The numbers that follow are not calculations or measurements: all are machine-learned estimates of what the specified method would give. Some random noise has been added.

If ML-estimated HSE06 is used for ZnS with the Cr_i defect sitting right next to Li on the Zn sublattice, the resulting binding energy (energy released when two neutral defects form a neutral pair) is 3.73 eV.
Using ML-estimated HSE06, we find that the neutral binding energy (referenced to the two isolated neutral defects, positive if pairing is favoured) for the Li interstitial and substitutional S on the O site side by side in bixbyite In2O3 is about -0.1 eV.
We report the ML-estimated HSE06 binding energy for S occupying one Se site immediately neighbouring the Ba-on-W substitution in bulk 2H-WSe2 (remark: all defects neutral) as about 0.47 eV.
With exchange and correlation described by ML-estimated HSE06, the neutral-pair binding energy for a defect pair in α-Al2O3 with an extra Pt atom between lattice sites next to a single Mg atom replacing Al is 6.25 eV.
The pair binding energy that ML-estimated HSE06 assigns to one Na atom in an interstitial position and the Hf vacancy side by side in HfZrO4 (Pc) (remark: all defects neutral) is about 7.2 eV.
With the ML-estimated HSE06 functional, the pair stabilization energy (energy saved by combining two neutral defects into a neutral complex) for substitutional vanadium on the Ca site and Bi substituting for F side by side in CaF2 works out to 5.57 eV.
The ML-estimated HSE06 result for the complex binding energy (sum of the two neutral formation energies minus that of the neutral pair) of a defect pair in GaP with a single Zr atom replacing Ga next to N substituting for P is 1.7 eV.
Here the defect binding energy (pair and separate parts all uncharged, positive means bound) for a complex of a single O atom replacing S and a single Ba atom replacing Zn at nearest-neighbour separation in ZnS (F-43m) is given by ML-estimated HSE06 as 1.3 eV.
Question: For a defect pair in wurtzite AlN with the S-on-N substitution next to Ta substituting for Al, what is the binding energy (cost of moving the two defects far apart, all species neutral) in ML-estimated HSE06? Answer: -0.14 eV.
Note on the nearest-neighbour pair of Co substituting for Al and interstitial Pd in Al2O3 (C2/m) (remark: all defects neutral): defect-pair binding energy with ML-estimated HSE06 is 1.6 eV.
